## TiB (001) grown on Si (100), lattice match 4
ML-r²SCAN+rVV10 results
interfacial dipole shift: -1.01 eV

## F-43m ZnS(110) on F-43m BP(110)
ML-r²SCAN+rVV10 results
interfacial dipole shift: -0.81 eV

## Pnna SnWO4(010) on F-43m ZrCoBi(100)
ML-r²SCAN+rVV10 results
interfacial dipole shift: 0.30 eV

## I41/amd WB(001) on Fm-3m NaI(110)
ML-r²SCAN+rVV10 results
interfacial dipole shift: 0.95 eV

## Imma NiFe2O4(100) [spinel (110)] on Pnma GeS(001)
ML-r²SCAN+rVV10 results
interfacial dipole shift: 0.72 eV

## Sm (0001) grown on WSe₂ (0001)
ML-r²SCAN+rVV10 results
interfacial dipole shift: -0.86 eV

## Sb (0001) grown on ZnP₂ (001)
ML-r²SCAN+rVV10 results
interfacial dipole shift: -0.12 eV

## Pd (111) grown on hexagonal MoTe₂ (0001)
ML-r²SCAN+rVV10 results
interfacial dipole shift: 0.83 eV

## Pd₃P₂S₈ (0001) grown on Ag₂ZnSnS₄ (001)
ML-r²SCAN+rVV10 results
interfacial dipole shift: -0.26 eV

## hexagonal MoS₂ (0001) grown on cubic SrZrO₃ (100)
ML-r²SCAN+rVV10 results
interfacial dipole shift: 0.12 eV

## Nb (100) grown on Cu₂CdGeSe₄ (001)
ML-r²SCAN+rVV10 results
interfacial dipole shift: -1.18 eV

## Fm-3m CaF2(111) on R-3m NaInS2(10-11)
ML-r²SCAN+rVV10 results
interfacial dipole shift: 0.07 eV